Neural-network predictions for known or invented materials (not first-principles results):

Rb2Hg(HF2)F4 (space group C2/m); ML-r²SCAN shifted to the HSE06 gap; η_max of an ideal 0.5 μm thick solar cell (direct transitions only) 6.3 %
orthorhombic Na2TlInF6 (space group Pmm2); ML-r²SCAN shifted to the HSE06 gap; η_max of an ideal 0.5 μm thick solar cell (direct transitions only) 0.0 %
monoclinic CaH2Se2O8 (space group P21/c); ML-r²SCAN shifted to the HSE06 gap; η_max of an ideal 0.5 μm thick solar cell (direct transitions only) 0.0 %
monoclinic Ga2Hg3GeS8 (space group C2); ML-r²SCAN+rVV10 shifted to the HSE06 gap; η_max of an ideal 0.5 μm thick solar cell (direct transitions only) 15.7 %
monoclinic Bi3AsS3 (space group P21/m); ML-r²SCAN+rVV10 shifted to the HSE06 gap; η_max of an ideal 0.5 μm thick solar cell (direct transitions only) 19.4 %
monoclinic Nd4GaRh3Se9O3 (space group Cc); ML-r²SCAN shifted to the HSE06 gap; η_max of an ideal 0.5 μm thick solar cell (direct transitions only) 25.4 %
triclinic FeCo3F10 (space group P-1); ML-r²SCAN+U shifted to the HSE06 gap; η_max of an ideal 0.5 μm thick solar cell (direct transitions only) 16.6 %
monoclinic CaMnCrO4 (space group Pc); ML-r²SCAN+U shifted to the HSE06 gap; η_max of an ideal 0.5 μm thick solar cell (direct transitions only) 9.3 %